Rough figures, taken from calculations and perturbed at random

approximate DFT-HSE06 gives a defect pair of a vacancy on the Ga sublattice and F in an interstitial position in wurtzite gallium(III) nitride (P6_3mc) (remark: v_Ga–F_i can rearrange into a lower defect; F_i can rearrange into a lower defect) a complex binding energy (V_Ga^× + F_i′ ⇌ (V_Ga-F_i)′, positive = bound) of 2.01 eV.
approximate DFT-HSE06 predicts that a defect pair of a F-on-C substitution and F in an interstitial position in 4H-carborundum has a complex binding energy (F_C^••• + F_i′ ⇌ (F_C-F_i)^••, positive = bound) of 5.05 eV.
approximate DFT-HSE06 predicts that a defect pair of H in an interstitial position and H in an interstitial position in wurtzite aluminium nitride (P6_3mc) has a complex binding energy (H_i^• + H_i^• ⇌ (H_i-H_i)^••, positive = bound) of -0.42 eV.
approximate DFT-HSE06 predicts that a defect pair of a N-on-O substitution and a N-on-O substitution in monoclinic hafnium dioxide has a transition level ε(3+/2+) measured down from the CBM of 3.52 eV.
approximate DFT-HSE06 gives B on Ga's site next to Be on Ga's site in zinc-blende GaAs (F-43m) a complex binding energy (neutral pair from neutral constituents, positive = bound) of 0.3 eV.
approximate DFT-HSE06 predicts that a defect pair of a C-on-Al substitution and a La-on-Al substitution in alpha-aluminium oxide (R-3c) has a complex binding energy (C_Al′ + La_Al^× ⇌ (C_Al-La_Al)′, positive = bound) of 0.48 eV.
approximate DFT-HSE06 gives an oxygen divacancy in monoclinic zirconium oxide (remark: at or just beyond a band edge in HSE06) a transition level ε(2-/3-) measured from the VBM of 5.19 eV.
approximate DFT-HSE06 gives a defect pair of a F-on-O substitution and an In-on-Ga substitution in monoclinic gallia a complex binding energy (Fermi energy at mid-gap, positive = bound) of 0.15 eV.
approximate DFT-HSE06 predicts that C on Si's site next to P on Si's site in diamond cubic Si (Fd-3m) has a transition level ε(0/-) measured down from the CBM of 0.29 eV.
approximate DFT-r2SCAN gives W migration by the interstitial mechanism in YOF (R-3m) (rhombohedral, charge +6) (remark: r2SCAN's barrier changed by -1.82 eV from the smaller supercell to the larger, so it may not be converged in the cell's size; In r2SCAN another form that isn't compact lies up to 0.2 eV below the one that the barrier counts from; In r2SCAN the search met a form with two or more host atoms on other elements' sites, 4.0 eV under the path's top; The r2SCAN search in 96 sites also met a path whose top is at only about 1.3 eV; The lowest form's or the saddle's largest moves, in the smaller cell and then in HSE06, add up to over 0.8 Å, so HSE06's value is less sure) a ΔEm for migration in the (0 0 1) plane of 1.43 eV.
approximate DFT-r2SCAN predicts that B migration by the interstitial mechanism in Ti (P63/mmc) (hcp) has a ΔEm for migration in the (0 0 1) plane of 1.55 eV.
approximate DFT-HSE06 predicts that C on O's site next to La on Zr's site in HfZrO4 (Pc) (an ordered alloy) has a complex binding energy (C_O^× + La_Zr′ ⇌ (C_O-La_Zr)′, positive = bound) of 0.7 eV.
approximate DFT-HSE06 predicts that a defect pair of a Na-on-Cd substitution and a P-on-Te substitution in cubic cadmium(II) telluride (remark: the host may rearrange around Na_Cd–P_Te(+2); the host may rearrange around Na_Cd–P_Te(0); a lower state of Na_Cd–P_Te(0) may be missing) has a transition level ε(2+/0) measured from the VBM of 0.55 eV.
approximate DFT-HSE06 predicts that a defect pair of an Al-on-Mg substitution and a B-on-Mg substitution in magnesia (Fm-3m) (remark: Al_Mg–B_Mg(-3) can rearrange into a lower defect; Al_Mg–B_Mg(-3) has rearranged away from the named sites; the host may rearrange around Al_Mg–B_Mg(-3); some electrons of Al_Mg–B_Mg(-3) may be the host's own; Al_Mg–B_Mg can rearrange into a lower defect; some electrons of B_Mg(-2) may be the host's own) has a complex binding energy (Al_Mg^• + B_Mg′′ + 2 e⁻ ⇌ (Al_Mg-B_Mg)′′′, positive = bound) of 1.57 eV.
approximate DFT-HSE06 gives La on Ca's site next to La on Ca's site in CaF2 (Fm-3m) a complex binding energy (La_Ca^• + La_Ca^• ⇌ (La_Ca-La_Ca)^••, positive = bound) of -0.3 eV.
approximate DFT-HSE06 gives a defect pair of a Cl-on-O substitution and a Cl-on-O substitution in cuprite dicopper oxide a complex binding energy (Cl_O^• + Cl_O^• ⇌ (Cl_O-Cl_O)^••, positive = bound) of -0.33 eV.
approximate DFT-r2SCAN gives Al migration by the vacancy mechanism in BAs (F-43m) (zinc-blende, on B's site, paired with a vacancy of B, charge -3) (remark: The r2SCAN search in 216 sites also met a path whose top is at only about 3.4 eV) an energy barrier for three-dimensional migration of 3.45 eV.